Machine-learning estimates, not calculations

Formula & Functional & Remark & W_sep [J/m2] \\
\hline
P4/nmm ZrSiS(001) on P63/mmc Ti2AlN(0001) & estimated r2SCAN+rVV10 & - & 3.14 \\
cubic Fe₃O₄ (100) on a cubic SrS (100) substrate & estimated r2SCAN+rVV10 & this method failed a lab check: work of separation & 0.93 \\
orthorhombic W₂C (111) on an orthorhombic Na₂PtO₂ (011) substrate & estimated r2SCAN+rVV10 & this method failed a lab check: work of separation & 1.39 \\
hexagonal NiAs (101̄0) on a rhombohedral PdCoO₂ (011̄2) substrate & estimated r2SCAN+rVV10 & - & 1.29 \\
tetragonal Ta₂Ni (110) on a rhombohedral Zr₃O (0001) substrate & estimated r2SCAN+rVV10 & - & 4.55 \\
pyrochlore Bi₂Ru₂O₇ (111) on a tetragonal Co₂B (110) substrate & estimated r2SCAN+rVV10 & - & 2.91 \\
cubic TiRu (110) on a chalcopyrite AgAlTe₂ (110) substrate & estimated r2SCAN+rVV10 & this method failed a lab check: work of separation & 2.23 \\
P63/mmc Ru(10-11) on R-3c InF3(0001) & estimated r2SCAN+rVV10 & this method failed a lab check: work of separation & 0.96 \\
trigonal SnS₂ (0001) on a rhombohedral MgCN₂ (011̄2) substrate & estimated r2SCAN+rVV10 & - & 0.34 \\
P6/mmm ScB2(0001) on P63/mmc La(0001) & estimated r2SCAN+rVV10 & - & 4.18 \\
orthorhombic GeS (100) on an orthorhombic Rb₂P₃ (001) substrate & estimated r2SCAN+rVV10 & - & 0.33 \\
cubic FeCo (110) on a hexagonal Be (101̄0) substrate & estimated r2SCAN+rVV10 & - & 4.33 \\
tetragonal ZnGeAs₂ (110) on a tetragonal ZnF₂ (100) substrate & estimated r2SCAN+rVV10 & - & 0.47 \\
C2/m TaSb2(001) on P63/mmc TlInS2(0001) & estimated r2SCAN+rVV10 & this method failed a lab check: work of separation & 0.8 \\
α-Pa (110) on a bcc Mo (100) substrate & estimated r2SCAN+rVV10 & - & 4.91 \\
anti-ThCr2Si2-type Gd₂BiO₂ (001) on a cubic CaSe (100) substrate & estimated r2SCAN+rVV10 & this method failed a lab check: work of separation & 0.76 \\
L10 MnPt (101) on a cubic ZrO₂ (111) substrate & estimated r2SCAN+rVV10 & this method failed a lab check: work of separation & 1.2 \\
β-TeO₃ (0001) on a trigonal GaPO₄ (0001) substrate & estimated r2SCAN+rVV10 & - & 2.35 \\
cubic SrTiO₃ (100) on an antiperovskite K₃OI (100) substrate & estimated r2SCAN+rVV10 & - & 2.48 \\
hexagonal Ti₂InN (0001) on a rhombohedral CdCN₂ (011̄2) substrate & estimated r2SCAN+rVV10 & this method failed a lab check: work of separation & 3.43 \\
Chevrel-phase Mo₃Te₄ (101̄1) on an antiperovskite Sr₃BiN (110) substrate & estimated r2SCAN+rVV10 & this method failed a lab check: work of separation & 0.9 \\
Pm-3m NdHg(110) on Fm-3m CsH(100) & estimated r2SCAN+rVV10 & this method failed a lab check: work of separation & 0.54 \\
monoclinic YTaO₄ (010) on a zircon-type HfSiO₄ (110) substrate & estimated r2SCAN+rVV10 & - & 1.41 \\
TiSi₂ (111) (Fddd) on a rhombohedral AlF₃ (011̄2) substrate & estimated r2SCAN+rVV10 & this method failed a lab check: work of separation & 0.31 \\
Immm RbO(011) on Fm-3m KCl(110) & estimated r2SCAN+rVV10 & - & 0.26 \\
P4/mmm CuAu(001) on Fm-3m Ir(100) & estimated r2SCAN+rVV10 & - & 4.67 \\
hcp Lu (101̄1) on a cubic ZrN (100) substrate & estimated r2SCAN+rVV10 & - & 2.97 \\
Be (0001) in contact with NbN (001) (rock salt type) & estimated r2SCAN+rVV10 & this method has passed no lab check, and failed one on pairs that react & 2.09 \\
tetragonal WB (112) on a TaN (101̄0) (P6̄m2) substrate & estimated r2SCAN+rVV10 & - & 2.19 \\
Pnma PdGe(101) on I41/amd ScVO4(101) & estimated r2SCAN+rVV10 & this method failed a lab check: work of separation & 0.74 \\
F-43m ZnS(100) on P-4m2 Ga2AsP(100) [zincblende (110)] & estimated r2SCAN+rVV10 & - & 0.66 \\
Tl(0001) on RuB2(110) (ruthenium diboride structure) & estimated r2SCAN+rVV10 & this method has passed no lab check, and failed one on pairs that react & 1.54 \\